Predictions of a model fitted to DFT.

ML-r2SCAN with HSE06 band edges predicts that Zr3Cu4Si2/InAlP2(110) (remark: this method failed a lab check) has a φBn of 0.93 eV.
ML-r2SCAN with HSE06 band edges predicts that Mo3Os/6H-SiC(000-1) (remark: this method failed a lab check) has a φBn of 1.06 eV.
ML-r2SCAN with HSE06 band edges gives ScGa2/CdS(0001) (remark: this method failed a lab check) a φBn of -0.36 eV.
ML-r2SCAN with HSE06 band edges predicts that V2H/InP(100) (remark: this method failed a lab check) has a φBn of 0.37 eV.
ML-r2SCAN with HSE06 band edges predicts that Sc3RuC4 on Ge(111) (remark: this method failed a lab check) has a φBn of 0.46 eV.
ML-r2SCAN with HSE06 band edges predicts that Nb2Se3/InGaP2(001) (remark: this method failed a lab check) has a φBn of 0.98 eV.
ML-r2SCAN with HSE06 band edges predicts that PtSn2/c-BN(001) (remark: this method failed a lab check) has a φBn of 3.17 eV.
ML-r2SCAN with HSE06 band edges gives LaPd5 on Si(001) (remark: this method failed a lab check) a φBn of 0.56 eV.
ML-r2SCAN with HSE06 band edges gives Ti2Pd on Si(110) (remark: this method failed a lab check) a φBn of 0.35 eV.
ML-r2SCAN with HSE06 band edges predicts that IrTe2/4H-SiC(000-1) (remark: this method failed a lab check) has a φBn of 1.64 eV.
ML-r2SCAN with HSE06 band edges predicts that Er3Si5 on AlAs(001) (remark: this method failed a lab check; 4f levels left out) has a φBn of 0.58 eV.
ML-r2SCAN with HSE06 band edges predicts that Nb2Se3 on O-terminated diamond(110) (remark: this method failed a lab check) has a φBn of 3.20 eV.
ML-r2SCAN with HSE06 band edges predicts that Ti2N on BP(110) (remark: this method failed a lab check) has a φBn of 1.35 eV.
ML-r2SCAN with HSE06 band edges predicts that PdBi2 on H-terminated diamond(001) (remark: this method failed a lab check) has a φBn of 4.91 eV.
ML-r2SCAN with HSE06 band edges gives YIr on CdTe(001) (remark: this method failed a lab check) a φBn of 0.13 eV.
ML-r2SCAN with HSE06 band edges predicts that Ca2N/ZnSe(001) (remark: this method failed a lab check) has a φBn of 0.39 eV.
ML-r2SCAN with HSE06 band edges predicts that HfB2/Si(110) (remark: this method failed a lab check) has a φBn of 0.44 eV.
ML-r2SCAN with HSE06 band edges gives ScCo/4H-SiC(0001) (remark: this method failed a lab check) a φBn of 1.26 eV.
ML-r2SCAN with HSE06 band edges gives Nb5Si3/BP(001) (remark: this method failed a lab check) a φBn of 1.11 eV.
ML-r2SCAN with HSE06 band edges gives TiSi2/GaN(10-10) (remark: this method failed a lab check) a φBn of 0.59 eV.
ML-r2SCAN with HSE06 band edges gives CoGa3/Cd2SeTe(001) (remark: this method failed a lab check) a φBn of -0.04 eV.
ML-r2SCAN with HSE06 band edges predicts that ScIn3 on Si(111), with segregated In (remark: this method failed a lab check) has a φBn of 0.36 eV.
ML-r2SCAN with HSE06 band edges gives Hf5Si3/Si(111), with segregated Ir (remark: this method failed a lab check) a φBn of 0.47 eV.
ML-r2SCAN with HSE06 band edges predicts that TaNi2Ga/N-terminated diamond(100) (remark: this method failed a lab check) has a φBn of 3.45 eV.
ML-r2SCAN with HSE06 band edges predicts that ScAg4 on Si(110) (remark: this method failed a lab check) has a φBn of 0.38 eV.
ML-r2SCAN with HSE06 band edges gives YZn3/GaP(100) (remark: this method failed a lab check) a φBn of 0.82 eV.
ML-r2SCAN with HSE06 band edges predicts that RuZn3 on AlN(0001) (remark: this method failed a lab check) has a φBn of 2.68 eV.
ML-r2SCAN with HSE06 band edges gives HfSi2 on O-terminated diamond(111) (remark: this method failed a lab check) a φBn of 3.14 eV.
ML-r2SCAN with HSE06 band edges predicts that RhSn2/F-terminated diamond(111) (remark: this method failed a lab check) has a φBn of 0.81 eV.
ML-r2SCAN with HSE06 band edges predicts that Ni2In3/GaN(10-10) (remark: this method failed a lab check) has a φBn of 1.27 eV.
ML-r2SCAN with HSE06 band edges predicts that ScNi5/GaN(0001) (remark: this method failed a lab check) has a φBn of 1.44 eV.
ML-r2SCAN with HSE06 band edges predicts that Ta2Co/AlGaN2(10-10) (remark: this method failed a lab check) has a φBn of 1.49 eV.